Machine-learning estimates, not calculations

When Be on Si's site next to Sn on Si's site in 4H-SiC is calculated with ML-HSE06, the binding energy at E_F = mid-gap is 0.07 eV.
When a complex of Ti substituting for Ce and In occupying one Ce site at nearest-neighbour separation in ceria (CeO2) is calculated with ML-estimated HSE06, the binding energy for all-neutral constituents is 0.58 eV.
When the S-on-O substitution immediately neighbouring Hf at a site normally held by Y in bixbyite Y2O3 is calculated with surrogate HSE06, the binding energy of the +1 complex is 0.3 eV.
We ran ML-HSE06 on a Na_i interstitial beside substitutional indium on the hafnium sublattice in m-HfO2 and found that its binding energy for all-neutral constituents is 5.45 eV.
When substitutional tungsten on the boron sublattice beside tin replacing a boron atom in bulk hexagonal BN is calculated with surrogate HSE06, the energy released by the reaction Sn_B(+1) + W_B(+3) → Sn_B–W_B(+4) is -2.12 eV.
When S occupying one O site next to substitutional Mo on the Zn site in wurtzite ZnO [P63mc] is calculated with ML-predicted HSE06, the binding energy (positive if they attract) (between neutral defects) is 0.13 eV.
When substitutional Ta on the Hf site and a single Ga atom replacing Zr on neighbouring sites in HfZrO4 [Pc] (an ordered alloy) is calculated with estimated HSE06, the defect-pair binding energy for Ga_Zr(-1) + Ta_Hf(0) → Ga_Zr–Ta_Hf(-1) is 0.12 eV.
When Si on Ga's site next to interstitial Fe in wurtzite GaN is calculated with ML-estimated HSE06, the binding energy when E_F lies at the conduction band's bottom is 0.06 eV.